Estimates for ideal, clean interfaces

## trigonal TiSe₂(0001)/AlB2-type YSi₂(101̄0)
ML-predicted r2SCAN+rVV10 results
interfacial work of separation: 0.45 J m-2

## tetragonal Ti₅Te₄(110)/body-centered tetragonal In(101)
ML-predicted r2SCAN+rVV10 results
interfacial work of separation: 0.7 J m-2

## tetragonal Ba₄Sb₂O(101)/hexagonal PbI₂(0001) [4H polytype]
ML-predicted r2SCAN+rVV10 results
interfacial work of separation: 0.27 J m-2

## rutile IrO₂(100)/hexagonal BeO(101̄0)
ML-predicted r2SCAN+rVV10 results
remark: this method failed a lab check: work of separation
interfacial work of separation: 1.99 J m-2

## orthorhombic Cu₂SnTe₃(101)/bcc W(100)
ML-predicted r2SCAN+rVV10 results
interfacial work of separation: 3.07 J m-2

## orthorhombic Sr₃As₄(010)/rock-salt MgO(100)
ML-predicted r2SCAN+rVV10 results
interfacial work of separation: 0.44 J m-2

## Fm-3m Ir(110) on Fm-3m Rb2Se(110)
ML-predicted r2SCAN+rVV10 results
remark: this method failed a lab check: work of separation
interfacial work of separation: 1.39 J m-2

## hexagonal ScB₂(101̄1)/cubic Li₃Sb(100)
ML-predicted r2SCAN+rVV10 results
remark: this method failed a lab check: work of separation
interfacial work of separation: 1.82 J m-2

## Ga(010) in contact with NiSi₂(111)
ML-predicted r2SCAN+rVV10 results
remark: this method has passed no lab check, and failed one on pairs that react
interfacial work of separation: 2.02 J m-2

## orthorhombic HfSi₂(001)/rhombohedral SrSn₂As₂(0001)
ML-predicted r2SCAN+rVV10 results
interfacial work of separation: 0.92 J m-2

## orthorhombic ScGe(010)/α-Li₃N(101̄0)
ML-predicted r2SCAN+rVV10 results
remark: this method failed a lab check: work of separation
interfacial work of separation: 1.74 J m-2

## Cu(001) in contact with CoSi(001)
ML-predicted r2SCAN+rVV10 results
remark: this method has passed no lab check, and failed one on pairs that react
interfacial work of separation: 3.18 J m-2

## rhombohedral As(0001)/tetragonal Tb₂O₂Te(101)
ML-predicted r2SCAN+rVV10 results
remark: this method failed a lab check: work of separation
interfacial work of separation: 0.45 J m-2

## hexagonal Cr₂AlC(101̄0)/orthorhombic MgB₄(001)
ML-predicted r2SCAN+rVV10 results
remark: this method failed a lab check: work of separation
interfacial work of separation: 2.05 J m-2

## CsCl-type LiTl(110)/cubic ZnAl₂O₄(110)
ML-predicted r2SCAN+rVV10 results
remark: this method failed a lab check: work of separation
interfacial work of separation: 1.2 J m-2

## R-3m Ti8C5(01-12) on Pnma YF3(010)
ML-predicted r2SCAN+rVV10 results
remark: this method failed a lab check: work of separation
interfacial work of separation: 0.68 J m-2

## tetragonal CoPt(100)/monoclinic TaTe₂(201̄)
ML-predicted r2SCAN+rVV10 results
interfacial work of separation: 1.74 J m-2

## cubic PtSn₂(111)/rhombohedral RbHoS₂(0001)
ML-predicted r2SCAN+rVV10 results
remark: this method failed a lab check: work of separation
interfacial work of separation: 0.33 J m-2

## orthorhombic Y₃Ge₅(010)/rhombohedral Ti₂O₃(112̄0)
ML-predicted r2SCAN+rVV10 results
interfacial work of separation: 1.32 J m-2

## fcc Ag(111)/cubic ScSe(100)
ML-predicted r2SCAN+rVV10 results
interfacial work of separation: 1.06 J m-2

## bcc Ta(110)/MAX-phase Ti₂AlN(0001)
ML-predicted r2SCAN+rVV10 results
interfacial work of separation: 5.18 J m-2

## hexagonal ZrNi₃(101̄0)/cubic PbSe(100)
ML-predicted r2SCAN+rVV10 results
remark: this method failed a lab check: work of separation
interfacial work of separation: 2.02 J m-2

## P42/mnm CrO2(100) on Fm-3m NbC(100)
ML-predicted r2SCAN+rVV10 results
interfacial work of separation: 1.94 J m-2

## cubic DyH₂(111)/trigonal HfS₂(0001)
ML-predicted r2SCAN+rVV10 results
remark: this method failed a lab check: work of separation
interfacial work of separation: 1.49 J m-2

## CrB-type NiB(010)/orthorhombic MoP₂(111)
ML-predicted r2SCAN+rVV10 results
interfacial work of separation: 2.4 J m-2

## tetragonal Ti₅Se₄(100)/tetragonal MnF₂(110)
ML-predicted r2SCAN+rVV10 results
remark: this method failed a lab check: work of separation
interfacial work of separation: 0.74 J m-2

## hexagonal V₂AlC(0001)/monoclinic Ta₂O₅(100)
ML-predicted r2SCAN+rVV10 results
remark: this method failed a lab check: work of separation
interfacial work of separation: 2.72 J m-2

## Fd-3m SrPd2(100) on P4mm BaTiO3(100)
ML-predicted r2SCAN+rVV10 results
remark: this method failed a lab check: work of separation
interfacial work of separation: 1.91 J m-2

## Fm-3m CoSi2(110) on I4/mcm Pt3Ge(101)
ML-predicted r2SCAN+rVV10 results
interfacial work of separation: 3.46 J m-2

## tetragonal TiAl₃(001)/rhombohedral LaCuO₃(011̄2)
ML-predicted r2SCAN+rVV10 results
interfacial work of separation: 7.62 J m-2

## cubic Mo₃Si(100)/cubic LaP(100)
ML-predicted r2SCAN+rVV10 results
remark: this method failed a lab check: work of separation
interfacial work of separation: 2.05 J m-2

## cubic V₃Sn(110)/fcc Pb(110)
ML-predicted r2SCAN+rVV10 results
interfacial work of separation: 2.96 J m-2